Output of a DFT surrogate for known or invented materials:

ML-r2SCAN run on La₂CrPd₃As₄ [#115] finished: predicted band gap = 0.00 eV